# ML-estimated formation energy of InH3I3N: -0.40 eV/atom